* monoclinic Dy2Au3Ga (space group Cm), (20-1) slab: an ML model of the study of adsorption in HSE06 (starting from r²SCAN's structures) E_ads of NH3 (HSE06) -0.97 eV